Estimates from a network trained on simulations for real and hypothetical materials (not simulated directly)

With ML-DFT-r2SCAN, we obtain for Co3 Fe1 Rh3 Y7 in #156 a reflectance at the dip minimum of 48.5 %. Calculations on Si2 Yb2 Zn1 in #127 with ML-DFT-r2SCAN yield a reflectance at the dip minimum of 39.2 %. With ML-DFT-r2SCAN, we obtain for BaZn4Al in C2/m a reflectance at the dip minimum of 59.5 %. With ML-DFT-r2SCAN, we obtain for Cu1 Ge6 Pd1 in #123 a reflectance at the dip minimum of 65.7 %.